At the ML-r²SCAN+rVV10 level, GaCd₂AlCs₂Te₆ (space group Cmm2, orthorhombic) shows an electron effective mass m* of 0.32 m₀.